formula & theory & W$_{ad}$ (unrelaxed) [J/m²] \\
\hline
monolayer SnS2 on Pt(111) & ML-r2SCAN+rVV10 & 1.68 \\
Rh(100)/1L-GaSe junction & ML-r2SCAN+rVV10 & 1.29 \\
monolayer Sb2Te3 on AuIn2(111) & ML-r2SCAN+rVV10 & 0.51 \\
Fe(110)/1L-MoSi$_2$N$_4$ junction & ML-r2SCAN+rVV10 & 0.44 \\
ZrSiSe/1L-PbI$_2$ junction & ML-r2SCAN+rVV10 & 0.21 \\
Ti$_2$CCl$_2$/1L-TiS$_3$ junction & ML-r2SCAN+rVV10 & 0.28 \\
monolayer WSSe (S side down) on PtTe & ML-r2SCAN+rVV10 & 0.33 \\
Ag(100)/1L-antimonene junction & ML-r2SCAN+rVV10 & 0.89 \\
ZrN(100)/1L-PdS$_2$ junction & ML-r2SCAN+rVV10 & 2.77 \\
monolayer SnSe on Cu(110) & ML-r2SCAN+rVV10 & 1.56 \\
Y(0001)/1L-ZrS$_2$ junction & ML-r2SCAN+rVV10 & 3.01 \\
Au(110)/1L-SnO junction & ML-r2SCAN+rVV10 & 1.25 \\
Ru(0001)/1L-SnSe$_2$ junction & ML-r2SCAN+rVV10 & 5.22 \\
Cu(111)/1L-PdS$_2$ junction & ML-r2SCAN+rVV10 & 1.29 \\
Ti$_3$C$_2$Cl$_2$/1L-GaTe junction & ML-r2SCAN+rVV10 & 0.21 \\
In(101)/1L-InSe junction & ML-r2SCAN+rVV10 & 0.35 \\